Machine-learning estimates, not calculations

{"formula": "β-TeO3 (01-12) with an α-B6O (01-12) overlayer", "xc": "ML-estimated r2SCAN+rVV10", "interfacial work of separation [J m-2]": 5.8}
{"formula": "tetragonal W5Si3 (100) with a tetragonal WB (001) overlayer", "xc": "ML-estimated r2SCAN+rVV10", "interfacial work of separation [J m-2]": 2.99}
{"formula": "rhombohedral Sb2TeSe2 (0001) with a δ-Ni2Si (001) overlayer", "xc": "ML-estimated r2SCAN+rVV10", "remark": "this method failed a lab check: work of separation", "interfacial work of separation [J m-2]": 1.22}
{"formula": "Pnma YFeO3(100) on Pnma CaTiO3(100)", "xc": "ML-estimated r2SCAN+rVV10", "interfacial work of separation [J m-2]": 3.16}
{"formula": "Pm-3m LaPb3(100) on I4/mmm Ca4Bi2O(001)", "xc": "ML-estimated r2SCAN+rVV10", "remark": "this method failed a lab check: work of separation", "interfacial work of separation [J m-2]": 1.05}
{"formula": "hexagonal InN (10-10) with a CsCl-type SmRh (100) overlayer", "xc": "ML-estimated r2SCAN+rVV10", "remark": "this method failed a lab check: work of separation", "interfacial work of separation [J m-2]": 3.03}
{"formula": "Ru (0001) in contact with wurtzite-structured GaN (11−20)", "xc": "ML-estimated r2SCAN+rVV10", "remark": "this method failed its lab check", "interfacial work of separation [J m-2]": 2.53}
{"formula": "hexagonal GaN (0001)B with a cubic K2SiF6 (111) overlayer", "xc": "ML-estimated r2SCAN+rVV10", "interfacial work of separation [J m-2]": 0.69}
{"formula": "tetragonal SrHCl (001) with a tetragonal Pt3Ge (101) overlayer", "xc": "ML-estimated r2SCAN+rVV10", "remark": "this method failed a lab check: work of separation", "interfacial work of separation [J m-2]": 0.47}
{"formula": "cubic Si (111) with a perovskite Ti3AlN (111) overlayer", "xc": "ML-estimated r2SCAN+rVV10", "remark": "this method failed a lab check: work of separation", "interfacial work of separation [J m-2]": 3.33}
{"formula": "fluorite-type DyH2 (111) with a cubic V3Si (110) overlayer", "xc": "ML-estimated r2SCAN+rVV10", "interfacial work of separation [J m-2]": 2.53}
{"formula": "P-3m1 PtSe2(0001) on Cmcm ZrSi2(001)", "xc": "ML-estimated r2SCAN+rVV10", "interfacial work of separation [J m-2]": 0.84}
{"formula": "β-Ta2N (10-10) with a cubic HoTl (110) overlayer", "xc": "ML-estimated r2SCAN+rVV10", "interfacial work of separation [J m-2]": 3.09}
{"formula": "rhombohedral Sr2NI (11-20) with a CsCl-type NdCd (110) overlayer", "xc": "ML-estimated r2SCAN+rVV10", "remark": "this method failed a lab check: work of separation", "interfacial work of separation [J m-2]": 1.08}
{"formula": "I4/mmm TaNi2(110) on Pm-3m VRh3(110)", "xc": "ML-estimated r2SCAN+rVV10", "interfacial work of separation [J m-2]": 5.1}
{"formula": "pyrochlore Bi2Ru2O7 (111) with a cubic LaZn (100) overlayer", "xc": "ML-estimated r2SCAN+rVV10", "interfacial work of separation [J m-2]": 4.86}
{"formula": "P6/mmm YGa2(0001) on Fm-3m ScS(100)", "xc": "ML-estimated r2SCAN+rVV10", "interfacial work of separation [J m-2]": 1.43}
{"formula": "zinc-blende BeTe (110) with an α-Mg3Sb2 (0001) overlayer", "xc": "ML-estimated r2SCAN+rVV10", "interfacial work of separation [J m-2]": 0.47}
{"formula": "hcp Tl (0001) with an orthorhombic Cu3Ge (100) overlayer", "xc": "ML-estimated r2SCAN+rVV10", "interfacial work of separation [J m-2]": 1.37}
{"formula": "rhombohedral LaAlO3 (11-20) with a C15 YRh2 (110) overlayer", "xc": "ML-estimated r2SCAN+rVV10", "remark": "this method failed a lab check: work of separation", "interfacial work of separation [J m-2]": 1.88}
{"formula": "hcp Lu (10-10) with a cubic Ir (111) overlayer", "xc": "ML-estimated r2SCAN+rVV10", "interfacial work of separation [J m-2]": 5.07}
{"formula": "cubic CdS (110) with a trigonal MgI2 (0001) overlayer", "xc": "ML-estimated r2SCAN+rVV10", "interfacial work of separation [J m-2]": 0.19}
{"formula": "cubic Fe (110) with a cubic ScPt (111) overlayer", "xc": "ML-estimated r2SCAN+rVV10", "interfacial work of separation [J m-2]": 3.25}
{"formula": "Cu3Au (111) in contact with wurtzite-structured BeO (10−10)", "xc": "ML-estimated r2SCAN+rVV10", "remark": "this method failed a lab check: a work of adhesion's change between two substrates", "interfacial work of separation [J m-2]": 0.64}